A fitted model's guesses for known or invented materials (not first-principles results)

1. melt-quenched amorphous AsSbSe (atomic ratio As:Sb:Se = 50:7:43): an ML model of a learned potential ρ 4.5 g/cm³
2. melt-quenched amorphous SbTeS (atomic ratio Sb:Te:S = 15:8:77): an ML model of a learned potential ρ 3.2 g/cm³
3. melt-quenched amorphous GaAsTeSe (atomic ratio Ga:As:Te:Se = 16:20:24:40): an ML model of a learned potential ρ 4.8 g/cm³
4. amorphous Mg51As49 oxide: an ML model of a learned potential ρ 3.5 g/cm³
5. melt-quenched amorphous Si$_{7}$Sb$_{59}$Te$_{34}$: an ML model of a learned potential ρ 5.8 g/cm³
6. amorphous As8Ge9Si9Te74: an ML model of a learned potential ρ 5.1 g/cm³
7. melt-quenched amorphous GeSiS (atomic ratio Ge:Si:S = 9:21:70): an ML model of a learned potential ρ 1.8 g/cm³
8. amorphous As22Ge78: an ML model of a learned potential ρ 4.9 g/cm³
9. melt-quenched amorphous SbSeS (atomic ratio Sb:Se:S = 39:15:46): an ML model of a learned potential ρ 4.4 g/cm³
10. melt-quenched amorphous Sc–Si–Al–O (20.5 at.% Sc, 10.6 at.% Si, 6.8 at.% Al and 62.1 at.% O): an ML model of a learned potential ρ 3.2 g/cm³
11. melt-quenched amorphous La–Si–Y–O (16.9 at.% La, 15.8 at.% Si, 4.1 at.% Y and 63.2 at.% O): an ML model of a learned potential ρ 4.7 g/cm³
12. melt-quenched amorphous Ga$_{5}$As$_{52}$S$_{43}$: an ML model of a learned potential ρ 3.5 g/cm³
13. amorphous Si74Ti26 oxynitride with 23% N: an ML model of a learned potential ρ 2.8 g/cm³
14. melt-quenched amorphous Si–Y–O–N (24.8 at.% Si, 14.6 at.% Y, 38.8 at.% O and 21.8 at.% N): an ML model of a learned potential ρ 3.7 g/cm³
15. melt-quenched amorphous Ga–Sr–Ta–O–N (37.7 at.% Ga, 2 at.% Sr, 1.2 at.% Ta, 53.7 at.% O and 5.3 at.% N): an ML model of a learned potential ρ 4.5 g/cm³
16. amorphous Si39Mg34Y27 oxide: an ML model of a learned potential ρ 3.5 g/cm³
17. melt-quenched amorphous Ti–Si–Sr–Y–O–N (22.54 at.% Ti, 10.37 at.% Si, 2.15 at.% Sr, 0.72 at.% Y, 54.59 at.% O and 9.63 at.% N): an ML model of a learned potential ρ 3.8 g/cm³
18. melt-quenched amorphous Si–Ti–La–O–N (29.6 at.% Si, 5.2 at.% Ti, 2.2 at.% La, 43.5 at.% O and 19.5 at.% N): an ML model of a learned potential ρ 2.9 g/cm³
19. melt-quenched amorphous Sc–La–Si–O (21.6 at.% Sc, 9.6 at.% La, 7.3 at.% Si and 61.5 at.% O): an ML model of a learned potential ρ 4.4 g/cm³
20. amorphous As31Ga29S10Se25Te5: an ML model of a learned potential ρ 4.5 g/cm³
21. melt-quenched amorphous GaGeAsS (atomic ratio Ga:Ge:As:S = 7:24:32:37): an ML model of a learned potential ρ 3.8 g/cm³
22. melt-quenched amorphous SiTeSe (atomic ratio Si:Te:Se = 22:66:12): an ML model of a learned potential ρ 4.5 g/cm³
23. melt-quenched amorphous Te–Y–Al–O (25.5 at.% Te, 5.9 at.% Y, 3.5 at.% Al and 65.1 at.% O): an ML model of a learned potential ρ 4.6 g/cm³
24. melt-quenched amorphous Sc–Y–Ta–O (14.6 at.% Sc, 13.1 at.% Y, 8.8 at.% Ta and 63.5 at.% O): an ML model of a learned potential ρ 5.5 g/cm³